Output of a DFT surrogate for real and hypothetical materials (not simulated directly):

formula	space group	method	transverse speed of sound [km/s]
Cr2GaNb	#64	ML-r2SCAN	3.21